Estimates for ideal, clean interfaces

{"formula": "Pnma NdRhO3(100) on Cmce BaSiN2(010)", "xc": "surrogate r²SCAN+rVV10", "W_sep [J m⁻²]": 1.17}
{"formula": "GaSb(100) with a VN(100) overlayer", "xc": "surrogate r²SCAN+rVV10", "remark": "this method failed a lab check: work of separation", "W_sep [J m⁻²]": 0.78}
{"formula": "CdP2(100) with a K(110) overlayer", "xc": "surrogate r²SCAN+rVV10", "remark": "this method failed a lab check: work of separation", "W_sep [J m⁻²]": 0.66}
{"formula": "I4/mmm WSi2(110) on P63/mmc Ti2GaN(0001)", "xc": "surrogate r²SCAN+rVV10", "W_sep [J m⁻²]": 5.17}
{"formula": "TaN(10-10) [P-6m2] with a Ti5Te4(110) overlayer", "xc": "surrogate r²SCAN+rVV10", "W_sep [J m⁻²]": 1.15}
{"formula": "RuAl(100) with a ScAl3(100) overlayer", "xc": "surrogate r²SCAN+rVV10", "W_sep [J m⁻²]": 6.84}
{"formula": "K3AuO(100) with a Th(100) overlayer", "xc": "surrogate r²SCAN+rVV10", "remark": "this method failed a lab check: work of separation", "W_sep [J m⁻²]": 0.85}
{"formula": "Sr2PdO3(001) with a SrGd2O4(100) overlayer", "xc": "surrogate r²SCAN+rVV10", "W_sep [J m⁻²]": 1.1}
{"formula": "Pm-3m PdCu3(100) on Pnma Cr3C(011)", "xc": "surrogate r²SCAN+rVV10", "W_sep [J m⁻²]": 3.92}
{"formula": "La(111) on tugarinovite-structured MoO2(100)", "xc": "surrogate r²SCAN+rVV10", "remark": "this method has passed no lab check, and failed one on pairs that react", "W_sep [J m⁻²]": 2.57}
{"formula": "TiN(001) on ZnTiO3(0001) (ilmenite structure)", "xc": "surrogate r²SCAN+rVV10", "remark": "this method failed a lab check: a work of adhesion's change between two substrates", "W_sep [J m⁻²]": 1.01}
{"formula": "RbBr(100) with an YAg(100) overlayer", "xc": "surrogate r²SCAN+rVV10", "remark": "this method failed a lab check: work of separation", "W_sep [J m⁻²]": 0.34}
{"formula": "F-43m ZnTe(110) on Pm-3m BaZrO3(110)", "xc": "surrogate r²SCAN+rVV10", "W_sep [J m⁻²]": 1.05}
{"formula": "YB12(110) with a Sn(101) overlayer", "xc": "surrogate r²SCAN+rVV10", "W_sep [J m⁻²]": 1.91}
{"formula": "Al(111) on Na2O(110) (antifluorite structure)", "xc": "surrogate r²SCAN+rVV10", "remark": "this method failed a lab check: a work of adhesion's change between two substrates", "W_sep [J m⁻²]": 1.41}
{"formula": "ZrPtGe(100) with a Zr(0001) overlayer", "xc": "surrogate r²SCAN+rVV10", "W_sep [J m⁻²]": 3.85}
{"formula": "NbSb2(20-1) with a PtSe2(0001) overlayer", "xc": "surrogate r²SCAN+rVV10", "W_sep [J m⁻²]": 0.52}
{"formula": "InP(110) with a LaZn(110) overlayer", "xc": "surrogate r²SCAN+rVV10", "remark": "this method failed a lab check: work of separation", "W_sep [J m⁻²]": 1.81}
{"formula": "KH(100) with a TiSi2(001) [Fddd] overlayer", "xc": "surrogate r²SCAN+rVV10", "remark": "this method failed a lab check: work of separation", "W_sep [J m⁻²]": 0.94}
{"formula": "Cu3NbS4(100) with a NdPt2(100) overlayer", "xc": "surrogate r²SCAN+rVV10", "remark": "this method failed a lab check: work of separation", "W_sep [J m⁻²]": 1.85}
{"formula": "Ni3Ge(110) with a Zr2InN(0001) overlayer", "xc": "surrogate r²SCAN+rVV10", "W_sep [J m⁻²]": 4.81}
{"formula": "MgTe2O5(010) with a ZnCl2(100) overlayer", "xc": "surrogate r²SCAN+rVV10", "W_sep [J m⁻²]": 0.91}
{"formula": "TaB2(10-11) with an InTe(111) overlayer", "xc": "surrogate r²SCAN+rVV10", "W_sep [J m⁻²]": 1.24}
{"formula": "R-3m Pt3Te4(0001) on P42/mnm TaO2(110)", "xc": "surrogate r²SCAN+rVV10", "W_sep [J m⁻²]": 0.63}